Machine-learning estimates, not calculations

Q: What does surrogate r²SCAN+rVV10 give for cubic SrCl2(110) with a cubic MgTe2(100) overlayer?
A: The interface separation energy is 0.25 J m-2.

Q: What does surrogate r²SCAN+rVV10 give for Ni(111) on CaO(110) (rock salt structure) (remark: this method failed a lab check: a work of adhesion's change between two substrates)?
A: The work of interfacial separation per unit area is 1.71 J m-2.

Q: What does surrogate r²SCAN+rVV10 give for anti-ThCr2Si2-type Gd2BiO2(001) with a tetragonal FePt(001) overlayer?
A: The interface separation energy is 3.59 J m-2.

Task: estimate the surrogate r²SCAN+rVV10 result for rhombohedral As(0001) with a rhombohedral NiS(11-20) overlayer.
Answer: interface separation energy 0.42 J m-2

Task: estimate the surrogate r²SCAN+rVV10 result for cubic CoSi(111) with a C15 HfMo2(111) overlayer.
Answer: interface separation energy 4.86 J m-2

Q: What does surrogate r²SCAN+rVV10 give for bcc Ta(110) with a cubic Yb(100) overlayer?
A: The interface separation energy is 2.37 J m-2.

Task: estimate the surrogate r²SCAN+rVV10 result for trigonal SrMg2Bi2(10-11) with a cubic MgAu(100) overlayer (remark: this method failed a lab check: work of separation).
Answer: interface separation energy 1.18 J m-2

Q: What does surrogate r²SCAN+rVV10 give for 413 MAX phase AlTi4N3(0001) with a monoclinic Co2Al9(001) overlayer?
A: The interface separation energy is 4.23 J m-2.

Q: What does surrogate r²SCAN+rVV10 give for cubic TmMg(110) with a tetragonal MnPd(001) overlayer?
A: The interface separation energy is 2.84 J m-2.

Task: estimate the surrogate r²SCAN+rVV10 result for the Al2SiO5(001)–Mg(0001) interface (remark: this method failed a lab check: a work of adhesion's change between two substrates).
Answer: work of interfacial separation per unit area 0.77 J m-2

Task: estimate the surrogate r²SCAN+rVV10 result for Pm-3m Ti3AlN(110) on I4/mcm TlInTe2(110) (remark: this method failed a lab check: work of separation).
Answer: interface separation energy 2.7 J m-2

Q: What does surrogate r²SCAN+rVV10 give for tetragonal MnIr(101) with a cubic PtSn2(110) overlayer?
A: The interface separation energy is 2.59 J m-2.

Q: What does surrogate r²SCAN+rVV10 give for hexagonal Hf5Si3(0001) with a L21 Co2FeAl(100) overlayer?
A: The interface separation energy is 4.21 J m-2.

Q: What does surrogate r²SCAN+rVV10 give for Fm-3m Ir(100) on P63/mmc Zr(10-10)?
A: The interface separation energy is 6.37 J m-2.

Q: What does surrogate r²SCAN+rVV10 give for CrB-type NiB(111) with an antiperovskite Ti3InN(110) overlayer?
A: The interface separation energy is 4.43 J m-2.

Q: What does surrogate r²SCAN+rVV10 give for P63/mmc Ti2GaN(10-10) on Fm-3m LaMg3(110)?
A: The interface separation energy is 1.74 J m-2.